Compound, Space group, Functional, Universal anisotropy
Ti-Mo-Be compound Ti3MoBe2, No. 65, ML-DFT-r2SCAN, 0.59